Machine-learning estimates, not calculations

Within ML-HSE06, Ge replacing a Ga atom next to an extra, interstitial Ga atom in monoclinic Ga2O3 is found to have a binding energy (positive if they attract) (Ge_Ga(+1) + Ga_i(+3) → Ge_Ga–Ga_i(+4)) of -1.07 eV.
The Ag_Si-B_Si complex in α-quartz SiO2 was studied in ML-predicted HSE06, where its neutral complex dissociation energy equals 1.63 eV.
Within surrogate HSE06, Ti on the Ga site next to a Cl_i interstitial in zinc-blende GaAs in F-43m is found to have a binding energy (positive if they attract) (Ti_Ga(0) + Cl_i(-1) → Ti_Ga–Cl_i(-1)) of 0.54 eV.
Interstitial Co paired with the F_i defect at nearest-neighbour distance in wurtzite GaN was studied in estimated HSE06, where its binding energy (positive if they attract) (between neutral defects) equals 3.43 eV.